According to ML-r2SCAN with HSE06 band edges, the H interstitial (H_{i}) in AgNiY2S4 [I-42m, tetragonal] (in the growth limit that most favours this defect) (remark: further charges may be stable) has a formation energy with the Fermi level at midgap of 1.36 eV. At the ML-r2SCANh level, Sr2DyTaO6 [P21/c] (remark: without LO-TO splitting) shows a highest-frequency Γ mode without LO–TO splitting of 819 cm-1. According to ML-r2SCAN+rVV10, LaAl5O9 [C2/m, monoclinic] has an electron band mass of 0.78 m0. At the ML-DFT (r2SCAN) level, a Rb2Po2O5(011) slab [C222, orthorhombic] shows an ionization potential (IP) of 4.58 eV. At the ML-r2SCAN with HSE06 band edges level, V on Zn's site in ZnTiO3 [C2/m] (remark: further charges may be stable) shows a (−/0) thermodynamic transition level above the valence band edge of 3.98 eV. At the ML-r2SCAN+rVV10 level, BL TaNi2Se3 (remark: this method failed a lab check) shows a work of separation of 0.343 J/m2. At the ML-DFT (r2SCAN) level, BaSi on amorphous SiO2 (remark: a learned potential made the glass) shows an ideal work of separation with unrelaxed surfaces of 1.96 J/m2. According to ML-DFT (r2SCAN), Ba5PdCu2O [Cmc21, orthorhombic] has a predicted electronic band gap of 0.00 eV. According to ML-r2SCAN+U, MnSnPbO5 [C2/c, monoclinic] has an electron band mass of 0.63 m0. According to ML-r2SCAN with HSE06 band edges, a film of Mo2B on F-terminated diamond(111) (remark: this method failed a lab check) has an n-SBH of 0.73 eV. According to ML-DFT (r2SCAN), KLi2BS3 [Pnma] (remark: without LO-TO splitting) has a highest-frequency Γ mode without LO–TO splitting of 902 cm-1. According to ML-hybrid DFT (HSE06), a Sr2PdZrO6(102) slab [P21/c, monoclinic] (from the bulk band edges) has an ionization potential (IP) of 6.87 eV. According to ML-DFT (r2SCAN), a Ba2ZrTiS6(010) slab [P21/c, monoclinic] (from the bulk band edges) has an ionization potential (IP) of 6.00 eV. According to ML-DFT (r2SCAN), Al2Zn3Si3Te6S6 [P21, monoclinic] has an electron band mass of 0.64 m0. According to ML-DFT (r2SCAN), crystalline Nb3HfN4 on amorphous HfO2 with 7 O/nm² between them (remark: a learned potential made the glass; this method failed a lab check) has a Φm,eff of 5.09 eV. At the ML-r2SCAN+rVV10 level, a K2MgIn2S5(100) slab [Cm, monoclinic] shows a surface energy γ of 0.50 J/m2.